Surrogate-model predictions

When the complex formed by Cl incorporated on the O sublattice and Ge incorporated on the Zn sublattice in B4 ZnO is calculated with ML-HSE, the pairing energy (isolated defects minus complex) for Cl_O^{+} + Ge_Zn^{2+} -> (Cl_O–Ge_Zn)^{3+} is -1.36 eV.